A machine-learned model estimated all of the following values to approximate the stated functional; they are not calculations or measurements. Some random noise has been added.

The bulk-to-interface transfer energy (dopant energy at the best interface site minus that in the semiconductor) obtained with ML-estimated r2SCAN for one Mo atom in an interstitial position at the interface between PdAs2 and Si(001) (remark: an idealized interface) is about -1.9 eV.
With exchange and correlation described by ML-estimated r2SCAN, the best-site segregation energy for interstitial Hf located at the Si(001)/Pt3Ga boundary (remark: an idealized interface) is -3.3 eV.
For a system consisting of the amorphous Tm0.7Al0.3O0.91N0.39/SiGe3(001) interface with B at a site normally held by Si (remark: an idealized interface; a learned potential made the glass), the ML-estimated r2SCAN interfacial segregation energy (energy at the preferred interface site, taking the semiconductor interior as zero) is -0.66 eV.
Q: What is the ML-estimated r2SCAN dopant segregation energy (best interface site relative to the semiconductor interior, negative if the interface is preferred) for the LaSn3/Si(001) interface with the Ti_i defect (remark: an idealized interface)? A: -1.6 eV.
The ML-estimated r2SCAN number for the interfacial segregation energy of one Au atom in an interstitial position at the interface of amorphous Mg0.8Al0.2O1.1 on Si(001) (remark: an idealized interface; a learned potential made the glass) is -1.1 eV.
